Estimated by a model fitted to DFT

BaAg₅ (0001) [P6/mmm] on a Ti₂O (0001) [P-3m1] substrate by ML-predicted r²SCAN+rVV10 → interfacial work of separation 3.1 J/m²